Calculated results with some random noise added

InGaZnO4 [P2/m], V_Zn vacancy next to interstitial H, an ordered alloy by approximate HSE06 (remark: the host may rearrange around v_Zn(0)) → charge-neutral pair binding energy 3.5 eV
alpha-Al2O3 [R-3c], complex of carbon replacing an aluminum atom and zinc on the aluminum site by approximate HSE06 → energy lowering upon pairing, C_Al(+2) + Zn_Al(0) → C_Al–Zn_Al(+2) 1.01 eV
4H-SiC, As on Si's site next to Cl on C's site by approximate HSE06 → complex binding energy for total charge +1 1.39 eV
beta-Ga2O3 [C2/m], H_i interstitial beside the O vacancy by approximate HSE06 (remark: the atom fills the vacancy) → association energy for v_O(0) + H_i(+1) → v_O–H_i(+1) 0.59 eV
2H-WSe2, N_Se-Nb_W complex by approximate HSE06 → binding energy (positive if they attract) (Fermi level at the conduction band's bottom) -0.1 eV
bixbyite In2O3, Ga on In's site next to interstitial H by approximate HSE06 → energy released by the reaction Ga_In(0) + H_i(+1) → Ga_In–H_i(+1) 0.28 eV
diamond cubic Si [Fd-3m], interstitial H next to a N_i interstitial by approximate HSE06 → binding energy (Fermi level at the conduction band's bottom) 2 eV
monoclinic HfO2, Sn atom occupying a Hf site next to an Y_Hf substitution by approximate HSE06 (remark: the host may rearrange around Y_Hf(+1)) → binding energy of the +1 complex -0.27 eV
wurtzite AlN [P63mc], single Al vacancy and a single Sc atom replacing Al on neighbouring sites by approximate HSE06 (remark: Sc_Al–v_Al can rearrange into a lower defect; v_Al can rearrange into a lower defect) → complex binding energy for total charge +1 0.27 eV
A-La2O3, Zr_La-H_i pair by approximate HSE06 → binding energy of the pair in charge state 0 0.84 eV
rock-salt MgO, Li_Mg-Ti_Mg complex by approximate HSE06 → binding energy of the complex formed via Li_Mg(-1) + Ti_Mg(+2) → Li_Mg–Ti_Mg(+1) 1.29 eV
wurtzite GaN, N atom at an interstitial site beside Fe replacing a Ga atom by approximate HSE06 → binding energy (positive if they attract) (Fe_Ga(0) + N_i(0) → Fe_Ga–N_i(0)) 1.16 eV
zinc-blende GaP, nearest-neighbour pair of an empty Ga lattice site and Te at a site normally held by P by approximate HSE06 (remark: v_Ga can rearrange into a lower defect) → binding energy (positive if they attract) (Te_P(+1) + v_Ga(-1) → Te_P–v_Ga(0)) 1.7 eV